Neural-network predictions for possibly hypothetical materials (not simulated directly):

* Au₃ZnInGa (P6̄m2, No. 187): ML-r²SCAN ρ(300 K) 11.9 μΩ-cm
* Nb₁₀Ga₆N (P3̄1m, No. 162): ML-r²SCAN ρ(300 K) 69 μΩ-cm
* Ta₂FeIr₉ (P4/mmm, No. 123): ML-r²SCAN ρ(300 K) 19.3 μΩ-cm
* Dy2Zr5Ni4B7 (I4/mmm): ML-PBEsol ρ(300 K) 62 μΩ-cm
* Sc₇Co₅SiGe₁₀ (Cmcm, No. 63): ML-PBEsol ρ(300 K) 60 μΩ-cm
* SrFeMo2N4 (R-3m): ML-PBEsol ρ(300 K) 100 μΩ-cm
* SrNi2N9 (P6/mmm): ML-r²SCAN ρ(300 K) 59 μΩ-cm
* Nb₂V₉Ga₄P₆ (P3, No. 143): ML-r²SCAN ρ(300 K) 105 μΩ-cm
* Au₄Pt₇P₆ (Im3̄m, No. 229): ML-r²SCAN ρ(300 K) 69 μΩ-cm
* LaBi₂P₆Pd₃ (Pa3̄, No. 205): ML-r²SCAN ρ(300 K) 78 μΩ-cm
* LuGaO (Pc, No. 7): ML-r²SCAN ρ(300 K) 37.0 μΩ-cm
* Ho2PdSi3 (P63/mmc): ML-r²SCAN ρ(300 K) 34.8 μΩ-cm
* Sr₆Y₃MgSn₆Pt₂ (P3̄m1, No. 164): ML-PBEsol ρ(300 K) 89 μΩ-cm
* Co2IrGe (Fm-3m): ML-PBEsol ρ(300 K) 21.7 μΩ-cm
* LaPtIn (P6̄2m, No. 189): ML-r²SCAN ρ(300 K) 65 μΩ-cm
* Th₇TiSi₇H₁₆ (P3m1, No. 156): ML-PBEsol ρ(300 K) 48 μΩ-cm
* LiLa₆Te₈ (Fm3̄m, No. 225): ML-r²SCAN ρ(300 K) 50 μΩ-cm
* ZrAl₄SiNi₁₆Sb₃ (Fm3̄m, No. 225): ML-PBEsol with spin–orbit coupling ρ(300 K) 44.9 μΩ-cm
* VNi₃ (Pm3̄m, No. 221): ML-r²SCAN ρ(300 K) 20.4 μΩ-cm
* LaFeB (I4/mmm, No. 139): ML-r²SCAN ρ(300 K) 67 μΩ-cm
* Hf₂ZnN (P6₃/mmc, No. 194): ML-PBEsol ρ(300 K) 35.7 μΩ-cm
* Sc₃Ru (Pnma, No. 62): ML-r²SCAN ρ(300 K) 140 μΩ-cm
* TiSi (Pnma, No. 62): ML-PBEsol with spin–orbit coupling ρ(300 K) 21.5 μΩ-cm
* Mn5GeB2 (I4/mcm): ML-r²SCAN ρ(300 K) 54 μΩ-cm
* NbBi₄ (I4/m, No. 87): ML-r²SCAN ρ(300 K) 92 μΩ-cm
* Ir₂Ag₁₁Zn₇ (P4/mmm, No. 123): ML-r²SCAN ρ(300 K) 10.7 μΩ-cm
* TiPt6Al (R-3m): ML-r²SCAN ρ(300 K) 27.1 μΩ-cm
* ScCu4Ni8 (I4/mmm): ML-PBEsol ρ(300 K) 10.3 μΩ-cm
* Fe₁₉As₁₀ (P4, No. 75): ML-r²SCAN ρ(300 K) 111 μΩ-cm
* Cu₂ZnS₃ (P6₃/mmc, No. 194): ML-r²SCAN ρ(300 K) 42.0 μΩ-cm
* ScMgZn (P6̄2m, No. 189): ML-r²SCAN ρ(300 K) 42.4 μΩ-cm
* Sn2Sb2O5 (P21/c): ML-PBEsol ρ(300 K) 36.7 μΩ-cm